Within ML-r2SCAN+rVV10 with HSE06 band edges, the MgO (001)/Ta (110) interface is found to have an electron barrier of 2.67 eV.
Within ML-r2SCAN+rVV10 with HSE06 band edges, CuZn(110) on KBr(110) (rock salt structure) is found to have an electron barrier of 2.64 eV.
the PbO (001)/Ag (111) interface was studied in ML-r2SCAN+rVV10 with HSE06 band edges, where its electron barrier equals 0.70 eV.
Within ML-r2SCAN+rVV10 with HSE06 band edges, Os(0001) on BaO-ended BaZrO3(001) (cubic perovskite structure) is found to have an electron barrier of 2.42 eV.
Within ML-r2SCAN+rVV10 with HSE06 band edges, the LaPO4 (010)/Cr (110) interface is found to have an electron barrier of 3.03 eV.
the PbWO4 (101)/Pt3Sn (111) interface was studied in ML-r2SCAN+rVV10 with HSE06 band edges, where its electron barrier equals 2.40 eV.
Within ML-r2SCAN+rVV10 with HSE06 band edges, the diamond-structured C (110)/Pt (001) interface is found to have an electron barrier of 3.99 eV.
Within ML-r2SCAN+rVV10 with HSE06 band edges, the NaTaO3 (001)/NiAl (110) interface is found to have an electron barrier of 0.09 eV.